Properties predicted by machine learning for real and hypothetical materials.

Within ML-r²SCAN+rVV10 with HSE06 band edges, the P-4m2 AlInAs₂ (001) [zincblende (100)]/P-3m1 BaMg₂As₂ (0001) interface is found to have a valence offset (film less substrate) of 0.15 eV.

Within ML-r²SCAN, BaCu₂Rh₅ (space group Cm, monoclinic) is found to have a plasma frequency of 3.27 eV.

Within ML-r²SCAN, an Au₃Lu/ZrO₂ gate stack (remark: a learned potential made the glass; this method failed a lab check) is found to have an effective work function of 3.98 eV.

Within ML-r²SCAN+rVV10, Cs₂NbTe₃ (space group Cmcm, orthorhombic) is found to have a formation energy of -0.97 eV per atom.

the ScNiGa₂/Si (111) interface, with B segregated at the interface was studied in ML-r²SCAN, where its interface energy equals 0.62 J/m².

Co (0001) in contact with Ca-terminated CaSnO₃ (010) (orthorhombic perovskite structure) was studied in ML-r²SCAN+rVV10 with HSE06 band edges, where its electron barrier equals 0.52 eV.

a-Al₂O₃-Ta₂O₅-ZrO₂-HfO₂ (molar ratio 26.5:25:30.3:18.2) was studied in ML-r²SCAN with HSE06's shift (remark: a learned potential made the glass; this method failed a lab check), where its predicted Tauc gap equals 4.93 eV.

Within ML-r²SCAN, a neutral V(O) center in SrLa₂MnW₉O₃₂ (space group P4/mmm, tetragonal) (at the O-rich extreme) is found to have a formation energy of 4.28 eV.

V9InTeS7 (space group P-4m2) was studied in ML-r²SCAN+rVV10, where its plasma frequency equals 1.35 eV.

Within ML-r²SCAN+rVV10, C₂₈H₃₄N₄ (space group P-1, triclinic) is found to have a mean electron effective mass of 5.2 electron masses.

Within ML-HSE06 on a learned potential's paths, Bᵢ migration in SrZr(BO₃)₂ (space group P6₃/m, hexagonal) (ion charge: 3, path: the easiest) is found to have a migration barrier of 0.98 eV.

BaLaGa3O7 (space group Cmm2) was studied in ML-HSE06, where its electronic permittivity equals 3.29.

an amorphous SiO₂/HfO₂ gate stack with 3.6×10¹⁴ cations/cm² in its GaO_x dipole layer was studied in ML-r²SCAN (remark: a learned potential made the glass; this method failed a lab check; the HfO2 is largely crystalline), where its threshold shift equals 0.134 V.

Within ML-r²SCAN+rVV10, Fm-3m MgS (100) on a C2/c Nb₂O₅ (111) substrate (remark: this method failed a lab check) is found to have a work of separation of 0.75 J/m².

Within ML-r²SCAN+rVV10 with HSE06 band edges, a V(Sn) center in MnSnSbAs (space group Cc, monoclinic) (in the growth limit that most favours this defect) (remark: further charges may be stable) is found to have a formation energy with Fermi level in mid gap of 1.53 eV.

Within ML-r²SCAN, the (001) face of ScMg₂Cl (space group Cmcm, orthorhombic) is found to have a work function of 3.49 eV.

Within ML-r²SCAN, ordered Hf₀.₅Ti₀.₅Au (space group P4mm, tetragonal) is found to have a resistivity at 300 K of 16.9 μΩ cm.

Within ML-RPBE, the (131) surface of AlCr5 (space group Cmmm) is found to have an adsorption energy of OH by RPBE of -1.22 eV.

Within ML-r²SCAN with HSE06's shift, a-Si₀.₉₅Zr₀.₀₅O₁.₇₁N₀.₁₉ (remark: a learned potential made the glass; this method failed a lab check) is found to have a predicted Tauc gap of 5.43 eV.

Within ML-r²SCAN with HSE06's shift, a-SiO₂-P₂O₅-MgO (molar ratio 87.2:6.4:6.4) (remark: a learned potential made the glass; this method failed a lab check) is found to have a predicted Tauc gap of 7.55 eV.

Within ML-r²SCAN, spinel Zr₃N₄ (temp. 300 K) is found to have an isotopically pure lattice thermal conductivity of 8.8 W/(m K).

YNiAl (space group Pnma, orthorhombic) was studied in ML-r²SCAN, where its plasma frequency equals 3.26 eV.

Within ML-r²SCANh, Ca₃Bi₇As₃S₉ (space group P3m1, trigonal) is found to have a static dielectric constant of 51.0.

The (103) surface of RuNi2Si2 (space group I4/mmm) was studied in ML-RPBE, where its adsorption energy of H by RPBE equals -0.38 eV.

The (10-17) face of ErFe₂CrS₆ (space group R3, rhombohedral) was studied in ML-r²SCAN, where its surface energy equals 0.62 J/m².

Within ML-PBEsol+U, SrFeF₄ (space group Cmc2₁, orthorhombic) is found to have a static dielectric constant of 11.1.

Within ML-r²SCAN, a neutral V(Se) center in Rb₂Bi₄Se₇ (space group P2₁/m, monoclinic) (at the Se-rich extreme) is found to have a formation energy of 1.80 eV.

the SrGeO₃/La₀.₅Y₀.₅InO₃ heterojunction grown on BaTi₀.₅Ge₀.₅O₃(001) was studied in an ML model of a dielectric-dependent hybrid with spin–orbit coupling (remark: this method failed a lab check), where its hole barrier from the first layer into the second equals -0.03 eV.

a-SiO₂/(Sr,Li)Ox/a-HfO₂ (Sr:Li = 75:25 in the interlayer) was studied in ML-r²SCAN (remark: a learned potential made the glass; this method failed a lab check; the HfO2 is largely crystalline), where its threshold shift equals -1.135 V.

CaTiNb₂Cu (space group Pm, monoclinic) was studied in ML-r²SCAN, where its resistivity at 300 K equals 61 μΩ cm.

Within ML-r²SCAN+rVV10, Pm-3m MgPd (111) on an I4/mmm NbPd₃ (001) substrate (remark: this method failed a lab check) is found to have a work of separation of 3.55 J/m².

Within ML-r²SCAN, the (118) face of Cr₂CdCu₂Pd₁₃ (space group I-4m2, tetragonal) is found to have a surface energy of 1.63 J/m².